Values estimated by a neural network for possibly hypothetical materials (not first-principles results).

According to ML-DFT (r2SCAN), the ErS/AlSb(001) contact has an interface energy of 0.26 J/m².
According to ML-DFT (r2SCAN), NbGe2 on Ge(111) has an interface energy of 1.29 J/m².
At the ML-DFT (r2SCAN) level, WGe2 on InGaP2(001) shows an interface energy of 1.15 J/m².
According to ML-DFT (r2SCAN), the CoAl/4H-SiC(0001̄) contact has an interface energy of 1.69 J/m².